Estimated by a model fitted to DFT

Q: What does ML-estimated HSE give for a substitutional zinc atom adjacent to hydrogen at an interstitial site in diamond-cubic Ge?
A: The pairing energy (positive = bound) for neutral defects is 1.77 eV.

Q: What does estimated HSE give for a chlorine atom occupying a carbon lattice site adjacent to a nitrogen atom occupying a carbon lattice site in 4H-SiC?
A: The pairing energy (positive = bound) for Cl_C^•• + N_C^• -> (Cl_C-N_C)^••• is -0.68 eV.